Machine-learning estimates, not calculations

| formula | space group | case | method | remark | result |
|---|---|---|---|---|---|
| cubic Y2O3 | Ia-3 | Ca on Y's site next to interstitial Na | surrogate HSE | shallow levels aren't counted | charge-state transition level (+/0) under the CBM 5.29 eV |
| bulk 2H-WSe2 | - | interstitial gold (Au_i) diffusion, charge state +1 | ML-r²SCAN | - | migration barrier 0.79 eV |
| CoSi2 | Fm-3m | Cu migration by the vacancy mechanism, fluorite-type, on Si's site, paired with a vacancy of Si | estimated r²SCAN | - | migration barrier 1.68 eV |
| Si-I | - | Si_i-K_i complex | estimated HSE | shallow levels aren't counted | charge-state transition level (+/0) referenced to the VBM 0.65 eV |
| m-HfO2 | - | K_i-O_Hf complex | ML-HSE | - | pair binding energy for O_Hf′′′′ + K_i• → (O_Hf-K_i)′′′ (> 0 is attractive) 2.54 eV |
| GaP | F-43m | Pd migration by the interstitial mechanism, zinc-blende, charge +2 | estimated r²SCAN | - | migration barrier 0.82 eV |
| 4H-SiC | P6_3mc | Se_C-F_C complex | ML-predicted HSE | shallow levels aren't counted | charge-state transition level (0/-) referenced to the VBM 2.99 eV |
| alpha-quartz SiO2 | P3221 | Mg on Si's site next to interstitial O | ML-predicted HSE | - | pair binding energy for Mg_Si• + O_i• → (Mg_Si-O_i)•• (> 0 is attractive) 2.57 eV |
| hafnium zirconium oxide (HfZrO4) | Pc | Cd_Hf-Be_Zr complex, long-range-ordered alloy | ML-estimated HSE | - | pair binding energy for Be_Zr× + Cd_Hf′ → (Be_Zr-Cd_Hf)′ (> 0 is attractive) 1.28 eV |
| bixbyite In2O3 | - | N_i-Mg_In complex | ML-estimated HSE | - | pair binding energy for Mg_In′ + N_i•• → (Mg_In-N_i)• (> 0 is attractive) 1.6 eV |
| zircon-type HfSiO4 | - | interstitial vanadium diffusion, charge state +3 | ML-r²SCAN | - | migration barrier 0.84 eV |
| wurtzite GaN | - | Mo_Ga-C_N complex | estimated HSE | shallow levels aren't counted | charge-state transition level (+/0) referenced to the VBM 2.22 eV |
| α-SnO | P4/nmm | Na on Sn's site next to Zn on Sn's site | ML-predicted HSE | - | pair binding energy for Na_Sn′ + Zn_Sn× → (Na_Sn-Zn_Sn)′ (> 0 is attractive) 0.16 eV |
| MgO | Fm-3m | K on Mg's site next to a vacancy of Mg | ML-estimated HSE | - | pair binding energy for Fermi energy at the conduction band edge (> 0 is attractive) -0.21 eV |
| zincblende AlAs | - | interstitial niobium (Nb_i) diffusion, charge state +2 | estimated r²SCAN | - | migration barrier 1.95 eV |
| rutile SnO2 | P4_2/mnm | Lu_Sn-Cu_Sn complex | estimated HSE | shallow levels aren't counted | charge-state transition level (3-/4-) referenced to the VBM 2.81 eV |
| wurtzite BeO | P63mc | B on Be's site next to Si on O's site | ML-estimated HSE | shallow levels aren't counted | charge-state transition level (4+/3+) referenced to the VBM 1.79 eV |
| anatase TiO2 | - | interstitial cobalt (Co_i) diffusion, charge state +1 | ML-r²SCAN | - | migration barrier 0.82 eV |
| cubic Sc2O3 | Ia-3 | P_O-F_O complex | surrogate HSE | shallow levels aren't counted | charge-state transition level (4+/2+) referenced to the VBM 2.13 eV |
| molybdenite (MoS2) | P6_3/mmc | Se_S-K_Mo complex | surrogate HSE | shallow levels aren't counted | charge-state transition level (-/2-) under the CBM 0.58 eV |
| β-Ga2O3 | C2/m | Co_i-Mg_Ga complex | surrogate HSE | shallow levels aren't counted | charge-state transition level (+/0) referenced to the VBM 3.02 eV |
| wurtzite ZnO | P6_3mc | Co_i-C_O complex | ML-estimated HSE | - | pair binding energy for C_O× + Co_i• → (C_O-Co_i)• (> 0 is attractive) 1.27 eV |
| 2H-WS2 | P6_3/mmc | Nb_W-F_S complex | ML-predicted HSE | - | pair binding energy for Fermi energy at the valence band edge (> 0 is attractive) 0.92 eV |
| diamond-cubic Ge | Fd-3m | Sn on Ge's site next to interstitial Cu | ML-predicted HSE | - | pair binding energy for Fermi energy at the valence band edge (> 0 is attractive) 0 eV |